# Properties predicted by machine learning

Q: What does ML-DFT-r2SCAN give for Li2PdO3 [P-1]?
A: The average electron effective mass is 1.93 m_e.

Q: What does ML-DFT-r2SCAN give for ZnCdMgAs2 [P42/nmc, tetragonal]?
A: The compression modulus is 58 GPa.

Task: estimate the ML-r2SCAN+rVV10 with HSE06 band edges result for monolayer MoSSe (Se side down) contacted by TiN(100) (remark: this method failed a lab check).
Answer: electron Schottky barrier 0.26 eV

Task: estimate the ML-DFT-r2SCAN result for Al2Ga3In [P4/mmm, tetragonal].
Answer: plasma energy 9.76 eV

Q: What does an ML model of a dielectric-dependent hybrid with spin–orbit coupling give for BiAl0.75Sc0.25O3/NaSbO3 on LaGaO3(001) (remark: this method failed a lab check)?
A: The E_c(NaSbO3) - E_c(BiAl0.75Sc0.25O3) is -1.16 eV.

Q: What does ML-r2SCAN with HSE06 band edges give for a vanadium-on-Ca substitution in CaSr2O3 [P-3m1, trigonal] (remark: further charges may be stable)?
A: The transition level ε(-1/0) measured from the VBM is 4.47 eV.

Task: estimate the ML-DFT-r2SCAN result for CoBa2O4 [Cmcm, orthorhombic].
Answer: effective mass of holes 9.2 m_e

Q: What does ML-r2SCAN+rVV10 with HSE06 band edges give for monolayer SnS contacted by ZrSiS (remark: this method failed a lab check)?
A: The electron Schottky barrier is 1.63 eV.

Q: What does ML-DFT-HSE06 give for WAgCl6 [Fm-3m, cubic]?
A: The high-frequency dielectric constant ε_∞ is 4.31.

Q: What does ML-DFT-r2SCAN give for Sc3CuGa3Ge2 [P-62m]?
A: The compression modulus is 97 GPa.

Task: estimate the ML-r2SCAN+rVV10, quasi-harmonic to first order result for InBiSe2 [R-3m, rhombohedral].
Answer: r²SCAN orientation-averaged coefficient of linear thermal expansion at 300 K 21.8 ×10⁻⁶ K⁻¹

Task: estimate the ML-DFT-r2SCAN result for a Sb3Ag/HfO2 stack (remark: a learned potential made the glass; this method failed a lab check).
Answer: gate electrode EWF 4.56 eV

Q: What does ML-r2SCAN+rVV10 give for CaSrN [P-1, triclinic]?
A: The compression modulus is 29.8 GPa.

Q: What does ML-r2SCAN+rVV10 give for 57.5Bi2O3–42.5SiO2 glass (mol%) (remark: a learned potential made the glass)?
A: The formation energy is -1.84 eV/atom.

Task: estimate the ML-DFT-HSE06 result for La2TlGa3S3O6 [P2/c].
Answer: estimated bandgap energy 2.55 eV

Task: estimate the ML-DFT-r2SCAN result for AgCu3Sr2As4 [P-4m2, tetragonal].
Answer: estimated bandgap energy 0.00 eV

Q: What does ML-DFT-r2SCAN give for V5IrPd4 [P4/mmm]?
A: The plasma energy is 3.78 eV.

Q: What does ML-DFT-r2SCAN give for GaTi4C2Sb [C2/m, monoclinic]?
A: The plasma energy is 3.77 eV.

Q: What does ML-DFT-r2SCAN give for a dilute Ge solute in La [P63/mmc]?
A: The heat of solution with respect to the pure elemental solute is -1.39 eV.

Q: What does ML-r2SCAN+rVV10 give for Cu3TaS4 [P-43m]?
A: The average electron effective mass is 1.19 m_e.

Q: What does ML-DFT-r2SCAN give for Sn3GaZr4Ge4 [Cm, monoclinic]?
A: The estimated bandgap energy is 0.00 eV.

Task: estimate the ML-r2SCAN with hybrid band edges result for amorphous Lu0.9Mg0.1O1.05N0.26 on GaN (remark: a learned potential made the glass; this method failed a lab check).
Answer: conduction band offset (barrier for electrons) 0.99 eV

Task: estimate the ML-r2SCAN+rVV10 result for P13Si2Te59S26 glass (remark: a learned potential made the glass).
Answer: volumetric mass density 4.57 g/cm3

Q: What does ML-HSEsol give for CdHgSeTe [R3m, rhombohedral]?
A: The high-frequency dielectric constant ε_∞ is 9.2.

Q: What does ML-r2SCAN+U and HSE06 give for Sr3InRhO6 [P-43m]?
A: The total (electronic + ionic) dielectric constant is 12.9.

Task: estimate the ML-DFT-r2SCAN result for Ra and W on each other's sites in Ra2Al4Si2WO15 [Pnma] (charge: 0).
Answer: formation energy of a close antisite pair 6.86 eV

Q: What does an ML model of a dielectric-dependent hybrid with spin–orbit coupling give for the β-In0.5Al0.5GaO3–β-Ga1.25Al0.75O3 heterointerface, pseudomorphic on β-Ga2O3(−201) (remark: this method failed a lab check)?
A: The E_c(β-Al0.75Ga1.25O3) - E_c(β-Al0.5In0.5GaO3) is 0.48 eV.

Task: estimate the ML-DFT-HSE06 result for GaKSi3O8 feldspar [P-1, triclinic].
Answer: high-frequency dielectric constant ε_∞ 2.33

Task: estimate the ML-DFT-r2SCAN result for VTaMg2O7 [Pnma, orthorhombic].
Answer: compression modulus 111 GPa

Task: estimate the ML-r2SCAN+rVV10 with HSE06 band edges result for P63mc Ru7B3(0001) on I4/m Ga2Te5(100) (remark: this method failed a lab check).
Answer: electron Schottky barrier 0.93 eV

Task: estimate the ML-DFT-r2SCAN result for PaDyO4 [I41/amd, tetragonal].
Answer: high-frequency dielectric constant ε_∞ 5.09

Q: What does ML-DFT-r2SCAN give for the dilute limit of Sr doping in body-centered cubic Mo?
A: The heat of solution with respect to the pure elemental solute is 4.84 eV.